According to ML-r2SCAN+rVV10, rhombohedral arsenic (0001) on cubic Nb3Au (111) has a contact potential difference Φ(film) − Φ(substrate) of 0.49 eV.

At the ML-r2SCAN with HSE06 band edges level, a silicon-on-aluminum antisite in CdAl2SiAs4 (I-4) (in the growth that favours it most) (remark: further charges may be stable) shows an energy of formation for net charge +1 with the electron chemical potential at the VBM of -0.53 eV.